Estimated by a model fitted to DFT

| Compound | Space group | Case | Functional | Remark | Result |
|---|---|---|---|---|---|
| HfO2 | Pca21 | In on Hf's site next to Mn on Hf's site | estimated HSE06 | shallow levels aren't counted | E(0/-1) − E_VBM 1.44 eV |
| α-quartz SiO2 | P3221 | Hf_Si substitutional defect and Ga substituting for O on neighbouring sites | surrogate HSE06 | shallow levels aren't counted | E(+3/+2) − E_VBM 1.81 eV |
| 4H-SiC | - | interstitial N atom and an extra Li atom between lattice sites on neighbouring sites | ML-estimated HSE06 | shallow levels aren't counted | +1/0 level relative to the VBM 1.08 eV |
| HfZrO4 | Pc | Be_Hf-Sc_Hf pair, an ordered alloy | estimated HSE06 | shallow levels aren't counted | -1/-3 ionization level above the VBM 1.77 eV |